Every entry in this file is a machine-learned estimate of what the listed functional would return, not a calculated or measured result. Some random noise has been added.

Note that the ML-estimated HSE06 total complex binding energy (summed formation energies of the neutral constituents minus that of the neutral cluster) for a dopant-vacancy complex of composition Be2BV in Si (Fd-3m) is 3.86 eV.
The entry for the Fe interstitial trapped by the vacancy-dopant cluster MgV in Si records the ML-estimated HSE06 interstitial binding energy (relative to the existing neutral cluster and a distant neutral interstitial, positive if bound) as 2.4 eV.
Applied to a defect pair in silicon with a single W interstitial next to the Te_Si substitutional defect (remark: all defects neutral), ML-estimated HSE06 gives the defect-defect binding energy as 0.60 eV.
System: a vacancy whose nearest neighbours include one As in Si (Fd-3m) after capturing the O interstitial; functional: ML-estimated HSE06; incremental binding energy (separate cluster and interstitial minus the combined complex, all neutral): 2.3 eV.
We consider an interstitial N atom added to a vacancy whose nearest neighbours include three In in silicon (remark: all defects neutral), for which the ML-estimated HSE06 interstitial-to-cluster binding energy is about 3.3 eV.
